# Values estimated by a neural network for real and hypothetical materials (not first-principles results)

Q: What does ML-r²SCAN with HSE06's shift give for amorphous 47ZnO-39SiO2-14WO3 (mol%) (remark: a learned potential made the glass; this method failed a lab check)?
A: The predicted band gap energy by the Tauc method is 4.48 eV.

Task: estimate the ML-r²SCAN+rVV10 result for the neutral Pt vacancy in GaPtTe (R-3m, rhombohedral) (Pt-rich).
Answer: formation enthalpy 2.10 eV

Q: What does ML-HSE06 on a learned potential's paths give for Ta vacancy diffusion in Ta2MgSiTe4 (I-42m, tetragonal) (ion charge: 1, path: the easiest)?
A: The migration energy is 2.42 eV.

Task: estimate the ML-HSE06 result for a-Si0.47Ta0.46La0.07O1.287N0.606 (remark: a learned potential made the glass).
Answer: predicted Eg including tail states 3.45 eV

Task: estimate the ML-r2SCAN result for Y2Fe6C7 (P-3m1, trigonal).
Answer: elastic shear modulus 102 GPa

Task: estimate the ML-r2SCAN result for the (001) face of CsCuHfS3 (P21/m, monoclinic).
Answer: surface energy γ 0.33 J/m2

Q: What does ML-r2SCAN give for a pair of Sb_Mn and Mn_Sb antisite defects in Mn4Sb3 (C2/m, monoclinic) (charge: 0)?
A: The swap energy ΔE_swap for two nearby atoms is 2.42 eV.

Task: estimate the ML-r2SCAN result for CsCo24Ge26 (P6/mmm, hexagonal).
Answer: plasma frequency 2.53 eV

Task: estimate the ML-r2SCAN result for the AlN (000-1)–SrGe interface.
Answer: areal energy density of the interface 1.68 J/m2

Q: What does ML-r2SCAN give for Mn2Cr2ReRu (Cm)?
A: The plasma frequency is 2.64 eV.

Q: What does ML-r2SCAN give for Tl2Pd3PtS6 (P-3m1, trigonal)?
A: The bulk elastic modulus is 33.4 GPa.

Q: What does ML-r2SCAN give for a solid solution of sodium in silver at a temperature of 650 K?
A: The segregation free energy at grain boundaries (ΔF_seg) is -0.25 eV.